These calculated values have been blurred a little, so none is exact

At the approximate HSE06 level, one Mg atom in place of a host Hf atom immediately neighbouring substitutional N on the O site in monoclinic HfO2 (space group P21/c) shows a neutral binding energy of 3.2 eV.

According to approximate HSE06, a complex of S replacing a Si atom and Se at a Si site in diamond cubic Si has a binding energy (positive if they attract) (S_Si(+1) + Se_Si(+1) → S_Si–Se_Si(+2)) of 2.09 eV.

At the approximate r2SCAN level, interstitial Mo in the +3 charge state in α-Al2O3 (unpaired electrons: 3) (remark: 1 of the search's elastic bands or relaxations gave no result, which could hide a lower path) shows a diffusion barrier (along [0 0 1]) of 3.64 eV.

At the approximate HSE06 level, a complex of Mg replacing an Al atom and Si substituting for Al in wurtzite AlN shows a binding energy of the complex formed via Mg_Al(-1) + Si_Al(+1) → Mg_Al–Si_Al(0) of 0.45 eV.